ML-r²SCAN predicts that Sn$_{3}$Sr$_{2}$O$_{8}$ in R$\bar{3}$m, no. 166 has a r2SCAN electronic dielectric constant of 3.43.
ML-r²SCANh gives Mg$_{9}$Na$_{6}$Si$_{7}$C in P$\bar{4}$2m, no. 111 an ion-clamped dielectric constant of 9.9.
ML-r²SCAN gives ZnMgSe$_{2}$ in P$\bar{4}$m2, no. 115 a r2SCAN electronic dielectric constant of 5.19.
ML-r²SCAN+U and HSE06 gives CoCl3 in R3c an ion-clamped dielectric constant of 4.64.
ML-r²SCAN+U and HSE06 gives KNiH3 in Pm-3m an ion-clamped dielectric constant of 5.17.
ML-r²SCAN gives SnZr$_{2}$O$_{6}$ in P4$_{2}$/mnm, no. 136 a r2SCAN electronic dielectric constant of 4.44.
ML-r²SCAN gives Al$_{4}$BeMgO$_{8}$ in P2$_{1}$, no. 4 a r2SCAN electronic dielectric constant of 2.89.
ML-HSE gives ZrSe$_{2}$O$_{6}$ in R$\bar{3}$, no. 148 an ion-clamped dielectric constant of 3.25.
ML-PBEsol+U predicts that AgInS$_{2}$O$_{8}$ in Pmm2, no. 25 has an ion-clamped dielectric constant of 2.99.
ML-r²SCAN predicts that LiP5 in Pna21 has an ion-clamped dielectric constant of 9.3.
ML-r²SCAN and r²SCAN+rVV10 predicts that TiSi17N24 in Pm has an ion-clamped dielectric constant of 4.42.
ML-r²SCAN gives CrCoMgS$_{4}$ in Imma, no. 74 an ion-clamped dielectric constant of 8.8.
ML-r²SCAN gives Ta$_{2}$SnO$_{6}$ in P2/c, no. 13 an ion-clamped dielectric constant of 5.36.
ML-r²SCAN predicts that InAcB$_{2}$O$_{6}$ in C2/m, no. 12 has a r2SCAN electronic dielectric constant of 3.34.
ML-r²SCAN and r²SCAN+rVV10 gives CsScP2Se4S3 in C2 an ion-clamped dielectric constant of 5.17.
ML-r²SCAN and r²SCAN+rVV10 gives Ca$_{6}$Zr$_{3}$SiMo$_{2}$S$_{18}$ in P2$_{1}$, no. 4 an ion-clamped dielectric constant of 7.15.
ML-HSE predicts that ZnNaAsS$_{4}$ in C2, no. 5 has an ion-clamped dielectric constant of 4.52.
ML-HSE gives AlCuOS in P2$_{1}$/c, no. 14 an ion-clamped dielectric constant of 4.37.
ML-HSE06, on the structure from r²SCAN+U predicts that AlFeSr$_{2}$O$_{5}$ in Cmc2$_{1}$, no. 36 has an ion-clamped dielectric constant of 3.64.
ML-r²SCAN gives Ca$_{2}$Li$_{9}$AsC$_{3}$N$_{10}$ in P2$_{1}$/c, no. 14 a r2SCAN electronic dielectric constant of 3.71.
ML-r²SCAN gives Zn$_{26}$GeS$_{27}$ in F$\bar{4}$3m, no. 216 a r2SCAN electronic dielectric constant of 5.75.
ML-r²SCAN+rVV10 and HSE06 predicts that SbS$_{2}$F$_{6}$ in C2, no. 5 has an ion-clamped dielectric constant of 2.58.
ML-r²SCAN+U+rVV10 and HSE06 gives W$_{3}$Na$_{4}$K$_{2}$F$_{18}$ in P2$_{1}$/c, no. 14 an ion-clamped dielectric constant of 2.17.
ML-HSE predicts that RaMnPF in P4/nmm has an ion-clamped dielectric constant of 5.88.